Rough figures, taken from calculations and perturbed at random

With approximate HSE06, we obtain for a complex of Al replacing a Zr atom and W replacing a Hf atom in Hf0.5Zr0.5O2 in hafnia's polar orthorhombic form, with Hf and Zr in alternate (001) planes a binding energy (positive if they attract) (Al_Zr(-1) + W_Hf(-1) → Al_Zr–W_Hf(-2)) of 0.23 eV.

With approximate HSE06, we obtain for the Be_Ga-O_N complex in wurtzite GaN in P63mc an energy gain upon Be_Ga(-1) + O_N(+1) → Be_Ga–O_N(0) of 0.32 eV.